Surrogate-model predictions for materials that may not exist (not simulated directly).

ML-r2SCAN run on Na4Zn3Sb6P6 in C2/c (remark: without LO-TO splitting) finished: highest zone-center phonon = 376 cm-1
ML-r2SCANh run on Pr2Mg3Be6IrO14 in R3m (remark: without LO-TO splitting) finished: highest zone-center phonon = 947 cm-1